Estimates for ideal, clean interfaces

## Fm3̄m rhodium(100) grown on P4mm lead titanate (210)
ML-r2SCAN+rVV10 results
remark: this method failed a lab check: work of separation
separation work: 1.88 J/m²

## P6₃/mmc osmium(101̄0) grown on P6₃/mmc scandium monotelluride (101̄0)
ML-r2SCAN+rVV10 results
separation work: 2.1 J/m²

## P4/mmm CoPt(001) grown on Pna2₁ zinc germanium nitride (010)
ML-r2SCAN+rVV10 results
remark: this method failed a lab check: work of separation
separation work: 2.99 J/m²

## Fm-3m LuS(100) on Pbam Ru5Si3(010)
ML-r2SCAN+rVV10 results
separation work: 2.49 J/m²

## Fddd TiSi2(001) on P63/mmc Tm(0001)
ML-r2SCAN+rVV10 results
separation work: 3.17 J/m²

## lithium(110) on baddeleyite-structured hafnium oxide (001)
ML-r2SCAN+rVV10 results
remark: this method failed a lab check: a work of adhesion's change between two substrates
ideal work of separation (W_sep): 1.51 J/m²

## C2/m Nb₆C₅(111̄) grown on Fm3̄m titanium carbide (100)
ML-r2SCAN+rVV10 results
separation work: 3.04 J/m²

## Fm-3m AcH2(110) on Im-3 IrAs3(110)
ML-r2SCAN+rVV10 results
remark: this method failed a lab check: work of separation
separation work: 2.34 J/m²

## nickel(111) on lanthanum indate (001)
ML-r2SCAN+rVV10 results
remark: this method failed a lab check: a work of adhesion's change between two substrates
ideal work of separation (W_sep): 1.89 J/m²

## Fm3̄m gold(111) grown on R3̄m NaHoS₂(101̄4)
ML-r2SCAN+rVV10 results
remark: this method failed a lab check: work of separation
separation work: 0.87 J/m²

## Pnnm Pd2B(010) on Pnma SrNbO3(100)
ML-r2SCAN+rVV10 results
separation work: 2.21 J/m²

## P63/mmc Hf(0001) on P-31m Ta2N(11-2-1)
ML-r2SCAN+rVV10 results
separation work: 4.96 J/m²

## I4/mcm copper dialuminide (110) grown on P3̄m1 CaMg₂Bi₂(0001)
ML-r2SCAN+rVV10 results
remark: this method failed a lab check: work of separation
separation work: 1.54 J/m²

## Cmcm zirconium disilicide (010) grown on P2₁/c bismuth oxide (010)
ML-r2SCAN+rVV10 results
remark: this method failed a lab check: work of separation
separation work: 1.7 J/m²

## Fm-3m Ni(111) on P4/nmm BaHCl(001)
ML-r2SCAN+rVV10 results
remark: this method failed a lab check: work of separation
separation work: 0.57 J/m²

## Pm3̄m scandium trialuminide (100) grown on I4/m Nb₄N₅(100)
ML-r2SCAN+rVV10 results
separation work: 2.56 J/m²

## titanium(0001) on lithium chloride (001)
ML-r2SCAN+rVV10 results
remark: this method failed a lab check: a work of adhesion's change between two substrates
ideal work of separation (W_sep): 0.57 J/m²

## I4/mcm dihafnium silicide (101) grown on C2/m Ti₈Se₃(001)
ML-r2SCAN+rVV10 results
separation work: 2.93 J/m²

## Fm3̄m gold(100) grown on Fm3̄m niobium nitride (100)
ML-r2SCAN+rVV10 results
separation work: 1.92 J/m²

## Fdd2 Y₃Ge₅(001) grown on I4₁md niobium phosphide (001)
ML-r2SCAN+rVV10 results
separation work: 3.22 J/m²

## P-3m1 Ti2O(10-10) on Im-3m Mo(110)
ML-r2SCAN+rVV10 results
separation work: 5.08 J/m²

## Fd3̄m SrPd₂(100) grown on I4/mmm SrGa₄(101)
ML-r2SCAN+rVV10 results
separation work: 2.44 J/m²

## P4/nmm zirconium silicon sulfide (001) grown on Pm3̄m scandium trialuminide (100)
ML-r2SCAN+rVV10 results
separation work: 1.29 J/m²

## Fm-3m Cu(111) on P-3m1 MgBr2(0001)
ML-r2SCAN+rVV10 results
remark: this method failed a lab check: work of separation
separation work: 0.27 J/m²